Estimates for ideal, clean interfaces

compound  functional  remark  result
RuAl(110)/SnO<sub>2</sub>(101) (rutile type) interface  surrogate r²SCAN+rVV10  this method failed a lab check: a work of adhesion's change between two substrates  work of interfacial separation per unit area 2.7 J m-2
P63/mmc Tc(10-11) on Fddd TiSi2(010)  surrogate r²SCAN+rVV10  -  interface separation energy 4.4 J m-2
C2/m TiO(20-1) on Fm-3m LaSb(100)  surrogate r²SCAN+rVV10  -  interface separation energy 1.2 J m-2
P6<sub>3</sub>/mmc NiSb(10-10) on P6<sub>3</sub>/mmc NbSe<sub>2</sub>(0001)  surrogate r²SCAN+rVV10  -  interface separation energy 0.5 J m-2